Learned estimates of DFT results (not first-principles results).

According to ML-DD-RSH-CAM, Vac_{Ag} in orthorhombic Li₂AgNbS₄ (Pmn2₁) (remark: further charges may be stable) has a trap level Et − Ev (0/−1) of 0.65 eV. According to ML-r2SCAN with HSE06 band edges, N_{O} in tetragonal LiCuO (I4/mmm) (remark: further charges may be stable) has a trap level Et − Ev (0/−1) of 1.00 eV. At the ML-HSE level, N_{Se} in monoclinic Bi₃InSn₂Se₈ (C2/m) (remark: further charges may be stable) shows a trap level Et − Ev (0/−1) of 0.00 eV. At the ML-DD-RSH-CAM level, Vac_{Fe} in tetragonal Fe₂ZnSiTe₄ (I4̄2m) (remark: further charges may be stable) shows a trap level Et − Ev (0/−1) of 0.75 eV. At the ML-DD-RSH-CAM level, As_{S} in tetragonal AgIn₂AsS₂ (I4̄m2) (remark: further charges may be stable) shows a trap level Et − Ev (0/−1) of 0.96 eV. According to ML-r2SCAN with HSE06 band edges, F on Te's site in OsTe2 (Pnnm) (remark: further charges may be stable) has a trap level Et − Ev (0/−1) of 0.51 eV. According to ML-r2SCAN with HSE06 band edges, Te_{Sc} in monoclinic ScTe₅ (P2₁/c) (remark: further charges may be stable) has a trap level Et − Ev (0/−1) of 0.48 eV. At the ML-r2SCAN+rVV10 with HSE06 band edges level, interstitial S in K2S (Fm-3m) (remark: further charges may be stable) shows a trap level Et − Ev (0/−1) of 2.59 eV. At the ML-DD-RSH-CAM level, Vac_{Cu} in monoclinic ordered CuGaTe₁.₅S₀.₅ (C2) (remark: further charges may be stable) shows a trap level Et − Ev (0/−1) of 0.00 eV. At the ML-r2SCAN with HSE06 band edges level, C on N's site in Mg3N2 (Ia-3) (remark: further charges may be stable) shows a trap level Et − Ev (0/−1) of 1.71 eV. According to ML-r²SCAN, C vacancy in SnC (P63mc) (remark: further charges may be stable) has a trap level Et − Ev (0/−1) of 1.26 eV. At the ML-HSE level, Br_{O} in triclinic LiPr(SeO₄)₂ (P1̄) (remark: further charges may be stable; 4f levels left out) shows a trap level Et − Ev (0/−1) of 3.14 eV. At the ML-r2SCAN with HSE06 band edges level, Pd_{Mg} in monoclinic SrMgP₃O₂N₅ (P2₁/c) (remark: further charges may be stable) shows a trap level Et − Ev (0/−1) of 2.98 eV. According to ML-DD-RSH-CAM, W on Ta's site in YTaO4 (P2/c) (remark: further charges may be stable) has a trap level Et − Ev (0/−1) of 5.20 eV. According to ML-HSE, Co on Mg's site in MgCd4Te5 (R3m) (remark: further charges may be stable) has a trap level Et − Ev (0/−1) of 1.59 eV. According to ML-DD-RSH-CAM, P vacancy in Ca3USc2P6 (C2/m) (remark: further charges may be stable) has a trap level Et − Ev (0/−1) of 1.26 eV. According to ML-DD-RSH-CAM, Vac_{As} in monoclinic ZnAl₃₁As₃₁Po (Cm) (remark: further charges may be stable) has a trap level Et − Ev (0/−1) of 1.33 eV. At the ML-r2SCAN+rVV10 with HSE06 band edges level, Sbᵢ in orthorhombic Na₃BaSr₂BiSb₂ (Amm2) (remark: further charges may be stable) shows a trap level Et − Ev (0/−1) of 0.69 eV. At the ML-HSE level, P_{Si} in tetragonal ordered SiTe₀.₅S₁.₅ (I4̄2d) (remark: further charges may be stable) shows a trap level Et − Ev (0/−1) of 1.91 eV. At the ML-DD-RSH-CAM level, Hᵢ in tetragonal ordered Zr₀.₇₅Ti₀.₂₅O₂ (I4̄2m) (remark: further charges may be stable) shows a trap level Et − Ev (0/−1) of 5.04 eV. According to ML-r2SCAN+rVV10 with HSE06 band edges, Mn vacancy in BaMn2SbP (I4mm) (remark: further charges may be stable) has a trap level Et − Ev (0/−1) of 0.31 eV. At the ML-HSE level, Co on Ga's site in Ga4As3P (P-43m) (remark: further charges may be stable) shows a trap level Et − Ev (0/−1) of 0.05 eV. According to ML-r2SCAN with HSE06 band edges, interstitial K in CsKNaH3 (P21/m) (remark: further charges may be stable) has a trap level Et − Ev (0/−1) of 3.89 eV. At the ML-DD-RSH-CAM level, interstitial Ta in Ca6TaCd2SbO12 (I212121) (remark: further charges may be stable) shows a trap level Et − Ev (0/−1) of 3.14 eV. According to ML-HSE, Nb_{Er} in orthorhombic PbEr₂S₄ (Pnma) (remark: further charges may be stable; 4f levels left out) has a trap level Et − Ev (0/−1) of 2.22 eV. At the ML-DD-RSH-CAM level, Vac_{N} in tetragonal BeGa₂SnN₄ (I4̄2m) (remark: further charges may be stable) shows a trap level Et − Ev (0/−1) of 3.22 eV. At the ML-HSE level, C_{O} in orthorhombic AgAlO₂ (Pna2₁) (remark: further charges may be stable) shows a trap level Et − Ev (0/−1) of 2.05 eV. According to ML-HSE, S vacancy in Hf2Tl2Co4Ni2TeS9 (C2) (remark: further charges may be stable) has a trap level Et − Ev (0/−1) of 1.31 eV. According to ML-HSE, Vac_{S} in tetragonal Cu₄HfS₄ (I4̄2m) (remark: further charges may be stable) has a trap level Et − Ev (0/−1) of 2.28 eV. According to ML-r2SCAN+rVV10 with HSE06 band edges, Pd on I's site in BiI3 (R-3) (remark: further charges may be stable) has a trap level Et − Ev (0/−1) of 1.18 eV. According to ML-DD-RSH-CAM, Ti_{Al} in tetragonal Al₂S₃ (I4₁/amd) (remark: further charges may be stable) has a trap level Et − Ev (0/−1) of 2.55 eV. According to ML-r2SCAN with HSE06 band edges, Siᵢ in rhombohedral Cs₄Al₄Si₁₉ (R3c) (remark: further charges may be stable) has a trap level Et − Ev (0/−1) of 0.89 eV.